Estimated by a model fitted to DFT

At the ML-estimated HSE06 level, the first-neighbour pair formed by one Pd atom in place of a host Si atom and the Sb_Si substitutional defect in diamond cubic Si (space group Fd-3m) shows a fixed-charge binding energy (q = +1) of 0.23 eV.